Calculated results with some random noise added

{"compound": "hexagonal GaN", "system": "V_{N}-Mg_{Ga}", "method": "approximate DFT-HSE06", "E_bind for Fermi energy at the valence band edge (> 0 is attractive) [eV]": 1.21}
{"compound": "monoclinic ZrO2", "space_group": "P2_1/c, monoclinic", "system": "Ta_{Zr}-Sc_{Zr}", "method": "approximate DFT-HSE06", "E_bind for neutral pair from neutral constituents (> 0 is attractive) [eV]": 4.56}